Predictions of a model fitted to DFT for materials that may not exist (not first-principles results).

Rh3W in Fm-3m, No. 225, (331) face by ML-r²SCAN -> work function 4.6 eV
Cu2MgSiTeSe3 in Cm, No. 8, Ni_Cu defect, under the most favorable growth conditions for the defect by ML-r2SCAN with HSE06 band edges (remark: further charges may be stable) -> E_form (EF at midgap) 1.1 eV
Sc4AgAu5 in P4/mmm by ML-r²SCAN -> G 35 GPa
Cs2Sb4O11 in C2/m by ML-r²SCAN -> formation energy -1.7 eV per atom
cubic CdS(110) with a hexagonal Ti3SiC2(0001) overlayer by ML-r2SCAN+rVV10 with HSE06 band edges (remark: this method failed a lab check) -> ΦBn -0.1 eV
Sr2P2TeO9 in P-1, No. 2, Te_Sr defect, under the most favorable growth conditions for the defect by ML-r2SCAN with HSE06 band edges (remark: further charges may be stable) -> E_form (EF at midgap) 1.4 eV
Ca2Te3O8 in C2/c, No. 15, (110) face by ML-r2SCAN+U -> VBM depth below vacuum 6.2 eV
PdGa2O5 in P2/m, No. 10, (121) face by an ML model of the study of adsorption in HSE06+D4 (starting from r2SCAN's structures) -> energy change on fluorine adsorption using the HSE06 hybrid functional with Grimme's D4 dispersion 0.9 eV
Ba2PtAl3Sn4 in P-4m2, No. 115 by ML-r²SCAN -> predicted VBM–CBM gap 0.0 eV
Pr2Ni2Sn in Immm by ML-r²SCAN -> electron-phonon resistivity at 300 K 58 micro-ohm cm
non-crystalline Fe0.74B0.17Co0.09 by ML-r²SCAN (remark: a learned potential made the glass) -> density (d) 7.5 g/cc
PtHf on an a-Al2O3 substrate by ML-r²SCAN (remark: a learned potential made the glass) -> work of adhesion Wad for rigid separation 3.0 J m-2
Zn0.4Ge0.37Zr0.23O1.6 glass by ML-r2SCAN+rVV10 (remark: a learned potential made the glass) -> energy of formation ΔEf -2.2 eV per atom
W(AsO3)(AsO4) in C2, No. 5, neutral V_O defect, O-rich by ML-r2SCAN+U -> E_form 1.4 eV
Y3Pd2Al3 in P63/mmc, No. 194, (10-10) face by ML-r²SCAN -> work function 3.2 eV
BiGaTeO6 in P312, No. 149, Ti_Ga defect by ML-r2SCAN with HSE06 band edges (remark: further charges may be stable) -> (+/0) thermodynamic transition level above the valence band edge 2.6 eV